The following values are all machine-learning estimates of the named functional's results, rather than calculations or measurements. Some random noise has been added.

For the pair binding energy for neutral defects (isolated defects minus complex) for a palladium substitutional paired with a cadmium substitutional in elemental silicon, the ML-estimated HSE06 value is 0.8 eV.
For a vacancy of Sc next to Co on Sc's site in cubic Sc2O3 (Ia-3), the ML-estimated HSE06 pair binding energy (neutral defects, > 0 is attractive) is 0.4 eV.
Using ML-estimated HSE06, we find that the binding energy (positive if they attract) (between neutral defects) for an In–Ti defect pair (In_Ge–Tiᵢ) in diamond-cubic Ge (No. 227) is 1.53 eV.
In this work, the relaxed separation energy per unit area for Co(0001)/Ti-ended PbTiO3(100) with aluminum at a coverage of 0.75 ML between film and substrate (remark: this method failed a lab check: a work of adhesion's change between two substrates) at the ML-estimated r²SCAN+rVV10 level is 1.12 J m⁻².
System: the vacancy-centred N3V cluster in germanium; functional: ML-estimated HSE06; full dissociation energy (cost of separating the cluster into a vacancy and individual dopants, all neutral): 5.1 eV.
The ML-estimated r2SCAN result for the dopant segregation energy (positive if the dopant prefers the semiconductor interior to every interface site) of an interface between a-HfSiO4 and Si(001) containing one chromium atom in an interstitial position (remark: an idealized interface; a learned potential made the glass) is -0.1 eV.
For a pair made of zirconium in an interstitial position and a substitutional boron atom in silicon-I, we find the ML-estimated HSE06 binding energy for neutral defects (> 0 is attractive) to be 1.6 eV.
For a system consisting of the Er/Si(110) interface with the nickel interstitial (remark: an idealized interface), the ML-estimated r2SCAN interfacial dopant segregation energy is -2.22 eV.
Based on ML-estimated r2SCAN, the best-site segregation energy for a substitutional gallium atom in the interfacial region of a-SnO2/Si(001) (remark: an idealized interface; a learned potential made the glass) is estimated at 0.3 eV.
For the binding energy (positive if they attract) (between neutral defects) of interstitial N paired with interstitial Pd in Ge, ML-estimated HSE06 yields about 1.2 eV.
Density functional theory with ML-estimated r2SCAN puts the impurity-modified work of separation for Sn(100) bonded to W2C(111) with a sheet density of 7.1e14 hydrogen atoms per cm² in between (remark: not checked against measurements) at 1.2 J m⁻².
Method: ML-estimated r2SCAN; property: best-site segregation energy; structure: the Nb_i defect at an interface site in the V5Si3/SiGe(110) stack (remark: an idealized interface); value: -2.5 eV.
Q: What is the ML-estimated HSE06 binding energy (positive if they attract) (between neutral defects) for a Mg substitutional on Al adjacent to interstitial Hf in aluminum nitride? A: about 5.1 eV.
Going by ML-estimated r2SCAN, the segregation energy (minimum dopant energy over interface sites minus its energy within the semiconductor) for the Mo3Si/Si(110) interface with an extra molybdenum atom between lattice sites (remark: an idealized interface) should be -2.6 eV.
